Surrogate-model predictions

- P213 RhSi(110) on I-42d CuInSe2(110): ML-estimated r²SCAN+rVV10 (remark: this method failed a lab check: work of separation) work of separation 1.2 J/m²
- tetragonal cobalt distannide (101) deposited on orthorhombic calcium chloride (010): ML-estimated r²SCAN+rVV10 (remark: this method failed a lab check: work of separation) work of separation 0.3 J/m²
- orthorhombic ZrPtGe(100) deposited on monoclinic Hf₂Te(100): ML-estimated r²SCAN+rVV10 work of separation 2.3 J/m²
- aluminum(111)/zinc fluoride (100) stack: ML-estimated r²SCAN+rVV10 (remark: this method has passed no lab check, and failed one on pairs that react) work of separation 1 J/m²
- cubic titanium carbide (100) deposited on cubic MgPd(110): ML-estimated r²SCAN+rVV10 work of separation 1.9 J/m²
- fcc copper(111) deposited on cubic PdCu₃(111): ML-estimated r²SCAN+rVV10 work of separation 3.8 J/m²
- α-Al(110) deposited on orthorhombic LaAsTe(001): ML-estimated r²SCAN+rVV10 (remark: this method failed a lab check: work of separation) work of separation 1 J/m²
- cubic MgAu(100) deposited on hexagonal cadmium(101̄0): ML-estimated r²SCAN+rVV10 work of separation 1.7 J/m²
- cubic thorium mononitride (100) deposited on high-temperature barium metasilicate (001): ML-estimated r²SCAN+rVV10 (remark: this method failed a lab check: work of separation) work of separation 1 J/m²
- P63/mmc Cd(0001) on I-42d CuAlSe2(110): ML-estimated r²SCAN+rVV10 (remark: this method failed a lab check: work of separation) work of separation 0.5 J/m²
- hexagonal aluminum diboride (101̄1) deposited on cubic TiRu(100): ML-estimated r²SCAN+rVV10 work of separation 4.3 J/m²
- hexagonal LiPd(101̄0) deposited on tetragonal ditantalum boride (101): ML-estimated r²SCAN+rVV10 work of separation 4 J/m²
- hexagonal Pt₂B(0001) deposited on α-Al(111): ML-estimated r²SCAN+rVV10 work of separation 3.6 J/m²
- fcc copper(100) deposited on ζ-Fe2N-type ditungsten carbide (010): ML-estimated r²SCAN+rVV10 work of separation 3.8 J/m²
- orthorhombic palladium monogermanide (111) deposited on hexagonal Pt₂Si₃(0001): ML-estimated r²SCAN+rVV10 work of separation 2.4 J/m²
- gold(111)/iridium oxide (100) stack: ML-estimated r²SCAN+rVV10 (remark: this method has passed no lab check, and failed one on pairs that react) work of separation 1.6 J/m²